Estimates for ideal, clean interfaces

crystal	functional	remark	result
indium phosphide (111)B/barium trisulfide (100) interface	ML-predicted r2SCAN+rVV10	-	ideal work of separation (W_sep) 1.33 J/m^2
Sr(001) on InTaO4(010) (wolframite structure)	ML-predicted r2SCAN+rVV10	this method failed a lab check: a work of adhesion's change between two substrates	separation work 2.23 J/m^2
Hf3Ge(100)/NbGa3(001) interface	ML-predicted r2SCAN+rVV10	-	ideal work of separation (W_sep) 3.32 J/m^2
tetragonal germanium dioxide (110)/magnesium iodide (0001) interface	ML-predicted r2SCAN+rVV10	-	ideal work of separation (W_sep) 0.23 J/m^2
Nb3Te(110)/silver chloride (110) interface	ML-predicted r2SCAN+rVV10	this method failed a lab check: work of separation	ideal work of separation (W_sep) 2.56 J/m^2
yttrium monosilicide (010)/yttrium fluoride (010) interface	ML-predicted r2SCAN+rVV10	this method failed a lab check: work of separation	ideal work of separation (W_sep) 0.73 J/m^2
Ca(001) on SiC(11−20) (4H structure)	ML-predicted r2SCAN+rVV10	this method failed its lab check	separation work 2.32 J/m^2
tungsten monoboride (001)/magnesium hydride (110) interface	ML-predicted r2SCAN+rVV10	this method failed a lab check: work of separation	ideal work of separation (W_sep) 1.87 J/m^2
bcc tungsten(100)/SrZrN2(10-14) interface	ML-predicted r2SCAN+rVV10	this method failed a lab check: work of separation	ideal work of separation (W_sep) 2.33 J/m^2
Nb5N6(0001)/LaMg2(100) interface	ML-predicted r2SCAN+rVV10	-	ideal work of separation (W_sep) 2.79 J/m^2
Im-3m Nb(110) on P63/mcm Ta5N6(0001)	ML-predicted r2SCAN+rVV10	-	ideal work of separation (W_sep) 2.45 J/m^2
rhodium(111)/Al2SiO5(001) (andalusite structure)	ML-predicted r2SCAN+rVV10	this method failed a lab check: a work of adhesion's change between two substrates	separation work 1.05 J/m^2
nickel carbide (01-12)/hexagonal cobalt(10-10) interface	ML-predicted r2SCAN+rVV10	-	ideal work of separation (W_sep) 3.67 J/m^2
barium magnesium fluoride (010)/aluminum fluoride (10-14) interface	ML-predicted r2SCAN+rVV10	-	ideal work of separation (W_sep) 0.88 J/m^2
pentatitanium trisilicide (0001)/MgPd(111) interface	ML-predicted r2SCAN+rVV10	-	ideal work of separation (W_sep) 3.79 J/m^2
Fm-3m Ir(110) on C2/m Ni3Sn4(20-1)	ML-predicted r2SCAN+rVV10	-	ideal work of separation (W_sep) 4.11 J/m^2